Neural-network predictions for possibly hypothetical materials (not calculations):

Calculations on Ag3ReBr2F6 in #12 with ML-DFT (r2SCAN) yield a net spin moment of 0.141 μB per atom.